Surrogate-model predictions for possibly hypothetical materials (not calculations).

ML-r2SCAN shifted to the HSE06 gap with spin–orbit coupling predicts that BiSc2As3S12 in P-1 has a photon energy hν at the 10 per micron onset of direct absorption of 2.61 eV.
ML-r2SCAN+rVV10 shifted to the HSE06 gap gives C3H4NaN7O in P21 a photon energy hν at the 10 per micron onset of direct absorption of 5.39 eV.
ML-r2SCAN shifted to the HSE06 gap predicts that PaPdKS3 in Cmcm has a photon energy hν at the 10 per micron onset of direct absorption of 2.19 eV.
ML-r2SCAN+rVV10 shifted to the HSE06 gap gives Re3H10C14BrO3 in P1 a photon energy hν at the 10 per micron onset of direct absorption of 3.46 eV.
ML-r2SCAN shifted to the HSE06 gap predicts that Be3YRbGeP2 in C2/m has a photon energy hν at the 10 per micron onset of direct absorption of 1.87 eV.
ML-r2SCAN+rVV10 shifted to the HSE06 gap gives TaLiF6 in P-31m a photon energy hν at the 10 per micron onset of direct absorption of 8.84 eV.
ML-r2SCAN+U shifted to the HSE06 gap gives V2NiMgO7 in P21/c a photon energy hν at the 10 per micron onset of direct absorption of 4.30 eV.
ML-r2SCAN shifted to the HSE06 gap predicts that YRa2O3Cl in P-1 has a photon energy hν at the 10 per micron onset of direct absorption of 5.96 eV.
ML-r2SCAN+rVV10 shifted to the HSE06 gap predicts that AgYS2 in R-3m has a photon energy hν at the 10 per micron onset of direct absorption of 3.83 eV.
ML-r2SCAN shifted to the HSE06 gap with spin–orbit coupling predicts that TaF5 in I4/m has a photon energy hν at the 10 per micron onset of direct absorption of 7.94 eV.
ML-r2SCAN shifted to the HSE06 gap gives HfBaF6 in Cmme a photon energy hν at the 10 per micron onset of direct absorption of 9.88 eV.
ML-r2SCAN+U+rVV10 shifted to the HSE06 gap gives Sn2CoF6 in P-1 a photon energy hν at the 10 per micron onset of direct absorption of 4.78 eV.
ML-r2SCAN+U shifted to the HSE06 gap predicts that Sn2CdCuCr2F14 in C2/c has a photon energy hν at the 10 per micron onset of direct absorption of 4.22 eV.
ML-r2SCAN+rVV10 shifted to the HSE06 gap gives Mg2LiCsCl6 in P1 a photon energy hν at the 10 per micron onset of direct absorption of 7.50 eV.
ML-r2SCAN shifted to the HSE06 gap predicts that ZrMgSrBaSiO7 in P-421m has a photon energy hν at the 10 per micron onset of direct absorption of 6.40 eV.
ML-r2SCAN shifted to the HSE06 gap predicts that HfCaS3 in Cc has a photon energy hν at the 10 per micron onset of direct absorption of 2.85 eV.